Machine-learning estimates, not calculations

Task: estimate the surrogate HSE06 result for the first-neighbour pair formed by one Cr atom in an interstitial position and the Cl interstitial in zinc-blende GaAs (space group F-43m) (remark: shallow levels aren't counted).
Answer: energy of the +1/0 transition below the conduction band bottom 0.69 eV

Task: estimate the ML-predicted HSE06 result for Ga on the B sublattice as a nearest neighbour of Zr substituting for B in bulk hexagonal BN.
Answer: neutral-state association energy 0.52 eV